Estimates for ideal, clean interfaces

surrogate r2SCAN+rVV10 run on Fm-3m Co2MnSi(211) on Pnma Fe3C(110) finished: work of separation = 4.07 J m⁻²
surrogate r2SCAN+rVV10 run on Cu3Au (100) (Pm-3m) covered by YH2 (110) (Fm-3m) finished: work of separation = 1.96 J m⁻²
surrogate r2SCAN+rVV10 run on Cu3NbSe4 (110) (P-43m) covered by ScGe (010) (Cmcm) (remark: this method failed a lab check: work of separation) finished: work of separation = 1.04 J m⁻²
surrogate r2SCAN+rVV10 run on P63/mmc Nb2AlC(0001) on F-43m BP(110) (remark: this method failed a lab check: work of separation) finished: work of separation = 3.59 J m⁻²